Machine-learning estimates, not calculations

formula & symmetry & case & method & remark & result \\
\hline
α-quartz GeO2 & P3121 & (S_O + Si_Ge) complex & ML-estimated HSE06 & - & binding energy E_b for (S_O-Si_Ge)⁺² formed from S_O⁺² + Si_Ge⁰ (isolated defects minus complex) -0.17 eV \\
HfZrO4 & Pc & (Sc_Hf + Va_Zr) complex, ordered alloy structure & ML-estimated HSE06 & - & binding energy E_b for (Sc_Hf-Va_Zr)⁻¹ formed from Sc_Hf⁻¹ + Va_Zr⁰ (isolated defects minus complex) 0.35 eV \\
4H-SiC & P63mc & Ge on Si's site next to interstitial H & ML-predicted HSE06 & shallow levels aren't counted & (-1/+1) CTL above the VBM 1.85 eV \\
In2O3 & Ia-3 & Zn migration by the interstitial mechanism, bixbyite, charge 0 & ML-predicted r2SCAN & - & migration barrier 0.71 eV \\